Learned estimates of DFT results for real and hypothetical materials

Crystal	Space group	Case	Method	Remark	Result
hexagonal SrBa2 (10-12) surface	P6_3/mmc, No. 194	-	ML-r2SCAN+rVV10	-	work function φ 2.48 eV
hexagonal Sc4Ni3B2 (11-21) surface	P-62m, No. 189	-	ML-r2SCAN	-	specific surface energy 1.62 J/m²
orthorhombic MgZrSb2O8 (100) surface	Cmmm, No. 65	-	ML-r2SCAN	-	E_vac − E_VBM 7.79 eV
Zn3Sb on amorphous Al2O3 with 2 O/nm² between them	-	-	ML-r2SCAN	a learned potential made the glass; this method failed a lab check	effective work function 4.35 eV
cubic La3Cu3Bi4	I-43d, No. 220	C_Bi	ML-HSE06	further charges may be stable	(0/-1) defect level above the top of the valence band 0.08 eV
triclinic Hg2Te2Se14S (001) surface	P-1, No. 2	-	ML-r2SCAN+rVV10	-	E_vac − E_VBM 5.40 eV
Te2Os3PtCl18	P63/m	-	ML-r2SCAN+rVV10	-	effective mass of a hole (m*h) 9.0 m0
Tl2Hg3Te4	C2/c	-	ML-r2SCAN	-	average electron effective mass 0.261 m0